Rough figures, taken from calculations and perturbed at random

approximate hybrid DFT (HSE06) run on hafnia (Pca21), Mg_Hf–H_i finished: binding energy Eb for EF = Ev + Eg/2 (positive means attraction) = 0.89 eV